Estimates, from a fitted model

For each compound: ML-estimated fusion temperature [K]; ML-estimated H_V [GPa]
Ta$_{3}$Cs$_{7}$, 640 0.61
Cu2TaBiO6, 1500 5.9
GaB$_{4}$Os$_{3}$, 2000 15
K2ZnGe5O12, 1300 5.9
Pb$_{4}$S$_{5}$Te, 950 1.0
AgGePt, 1100 3.1
Cl$_{3}$OAs, 290 1.0
ZrMn, 1600 5.0
Hf$_{3}$Ba$_{5}$F$_{22}$, 1200 2.2
P$_{0.3378}$B$_{3.8842}$C, 2500 31
NPd, 1300 7.1
CeK$_{3}$Br$_{6}$, 910 0.61
LiB(CO)4, 820 4.1
V$_{3}$P$_{11}$, 1300 7.7
Ga$_{2}$BaSiSe$_{6}$, 1200 4.2
MnCrGaSe4, 1300 3.0